Surrogate-model predictions

Calculations on CaHBr(001) covered by Hf₅Te₄(110) with estimated r2SCAN+rVV10 (remark: this method failed a lab check: work of separation) yield an ideal work of separation (W_sep) of 0.35 J/m^2.
With estimated r2SCAN+rVV10, we obtain for cubic BN(100) covered by NbB₂(0001) (remark: this method failed a lab check: work of separation) an ideal work of separation (W_sep) of 4.59 J/m^2.
Calculations on Pnma SrNbO3(100) on P63/mcm Zr5Si3(10-10) with estimated r2SCAN+rVV10 yield an ideal work of separation (W_sep) of 2.37 J/m^2.
Calculations on PtSi(011) covered by Re(10-10) with estimated r2SCAN+rVV10 yield an ideal work of separation (W_sep) of 3.68 J/m^2.
With estimated r2SCAN+rVV10, we obtain for Ir(001) on a BN(0001) (layered boron nitride structure) substrate (remark: this method failed its lab check) a separation work of 0.57 J/m^2.
With estimated r2SCAN+rVV10, we obtain for I4/mmm TiGa3(001) on F-43m InAs(100) (remark: this method failed a lab check: work of separation) an ideal work of separation (W_sep) of 2.12 J/m^2.
Calculations on P-6m2 NbN(10-10) on Fm-3m Co2MnAl(100) with estimated r2SCAN+rVV10 yield an ideal work of separation (W_sep) of 4.04 J/m^2.
Calculations on ZrMo₂O₈(001) covered by BaSiN₂(010) with estimated r2SCAN+rVV10 yield an ideal work of separation (W_sep) of 0.72 J/m^2.